| compound | space group | functional | orientation-averaged linear expansion coefficient α(300 K) [10⁻⁶/K] |
|---|---|---|---|
| GaNi₂Ti | Fm3̄m | ML-r²SCAN | 12.1 |